ML estimates for materials that may not exist.

Within ML-DFT (r2SCAN), the Pd host with Fe solute at T = 900 K is found to have a free energy change per solute atom on segregation from the bulk to grain boundaries of -0.07 eV.

Zr in Ni at 650 K was studied in ML-DFT (r2SCAN), where its free energy change per solute atom on segregation from the bulk to grain boundaries equals -1.13 eV.

the Cu host with H solute at T = 700 K was studied in ML-DFT (r2SCAN), where its free energy change per solute atom on segregation from the bulk to grain boundaries equals -0.20 eV.

the Mo host with Co solute at T = 900 K was studied in ML-DFT (r2SCAN), where its free energy change per solute atom on segregation from the bulk to grain boundaries equals -1.02 eV.

Within ML-DFT (r2SCAN), the Ir host with Ba solute at T = 850 K is found to have a free energy change per solute atom on segregation from the bulk to grain boundaries of -2.65 eV.

Within ML-DFT (r2SCAN), Ga in Cu at 500 K is found to have a free energy change per solute atom on segregation from the bulk to grain boundaries of -0.23 eV.

Within ML-DFT (r2SCAN), the Al host with Mn solute at T = 750 K is found to have a free energy change per solute atom on segregation from the bulk to grain boundaries of -0.09 eV.

Within ML-DFT (r2SCAN), the Ag host with Mg solute at T = 650 K is found to have a free energy change per solute atom on segregation from the bulk to grain boundaries of -0.13 eV.

Within ML-DFT (r2SCAN), the Ti host with La solute at T = 500 K is found to have a free energy change per solute atom on segregation from the bulk to grain boundaries of -0.45 eV.

the Al host with I solute at T = 850 K was studied in ML-DFT (r2SCAN), where its free energy change per solute atom on segregation from the bulk to grain boundaries equals -1.76 eV.

Within ML-DFT (r2SCAN), the Al host with W solute at T = 700 K is found to have a free energy change per solute atom on segregation from the bulk to grain boundaries of -0.35 eV.

Ti in Rh at 500 K was studied in ML-DFT (r2SCAN), where its free energy change per solute atom on segregation from the bulk to grain boundaries equals -0.16 eV.

Within ML-DFT (r2SCAN), the Au host with Pt solute at T = 700 K is found to have a free energy change per solute atom on segregation from the bulk to grain boundaries of -0.06 eV.

sulfur in hexagonal close-packed cobalt at 600 K was studied in ML-DFT (r2SCAN), where its free energy change per solute atom on segregation from the bulk to grain boundaries equals -0.95 eV.

the Cu host with Sn solute at T = 800 K was studied in ML-DFT (r2SCAN), where its free energy change per solute atom on segregation from the bulk to grain boundaries equals -0.60 eV.

Within ML-DFT (r2SCAN), the Al host with Te solute at T = 800 K is found to have a free energy change per solute atom on segregation from the bulk to grain boundaries of -1.07 eV.

the Pd host with Mn solute at T = 850 K was studied in ML-DFT (r2SCAN), where its free energy change per solute atom on segregation from the bulk to grain boundaries equals -0.01 eV.

Se in Ti at 700 K was studied in ML-DFT (r2SCAN), where its free energy change per solute atom on segregation from the bulk to grain boundaries equals -0.58 eV.

Within ML-DFT (r2SCAN), Pd in Al at 500 K is found to have a free energy change per solute atom on segregation from the bulk to grain boundaries of -0.38 eV.

Within ML-DFT (r2SCAN), the Al host with Nb solute at T = 800 K is found to have a free energy change per solute atom on segregation from the bulk to grain boundaries of -0.36 eV.

Within ML-DFT (r2SCAN), the Ni host with Zr solute at T = 400 K is found to have a free energy change per solute atom on segregation from the bulk to grain boundaries of -1.16 eV.

Within ML-DFT (r2SCAN), the Al host with W solute at T = 850 K is found to have a free energy change per solute atom on segregation from the bulk to grain boundaries of -0.35 eV.

Within ML-DFT (r2SCAN), the Pt host with Sr solute at T = 650 K is found to have a free energy change per solute atom on segregation from the bulk to grain boundaries of -1.49 eV.

the Pt host with F solute at T = 750 K was studied in ML-DFT (r2SCAN), where its free energy change per solute atom on segregation from the bulk to grain boundaries equals -0.60 eV.

Within ML-DFT (r2SCAN), barium in hexagonal close-packed cobalt at 850 K is found to have a free energy change per solute atom on segregation from the bulk to grain boundaries of -2.03 eV.

O in Cu at 500 K was studied in ML-DFT (r2SCAN), where its free energy change per solute atom on segregation from the bulk to grain boundaries equals -0.87 eV.

Cl in Au at 600 K was studied in ML-DFT (r2SCAN), where its free energy change per solute atom on segregation from the bulk to grain boundaries equals -0.53 eV.

Within ML-DFT (r2SCAN), the Rh host with P solute at T = 400 K is found to have a free energy change per solute atom on segregation from the bulk to grain boundaries of -1.52 eV.

Within ML-DFT (r2SCAN), Ga in Ag at 800 K is found to have a free energy change per solute atom on segregation from the bulk to grain boundaries of -0.19 eV.

Within ML-DFT (r2SCAN), the Al host with Zn solute at T = 650 K is found to have a free energy change per solute atom on segregation from the bulk to grain boundaries of -0.16 eV.

Within ML-DFT (r2SCAN), Te in Ir at 400 K is found to have a free energy change per solute atom on segregation from the bulk to grain boundaries of -1.37 eV.

Sc in Co at 750 K was studied in ML-DFT (r2SCAN), where its free energy change per solute atom on segregation from the bulk to grain boundaries equals -0.78 eV.